hexagonal AcCl3 (P6_3/m), S replacing Cl (SCl); ML-r2SCAN+rVV10 with HSE06 band edges (remark: further charges may be stable); charge-state transition level (0/-1) referenced to the VBM 2.54 eV
cubic Fr2NaAcCl6 (Fm-3m), antisite Na on the Fr sublattice (NaFr); ML-r2SCAN+rVV10 with HSE06 band edges (remark: further charges may be stable); charge-state transition level (0/-1) referenced to the VBM 6.03 eV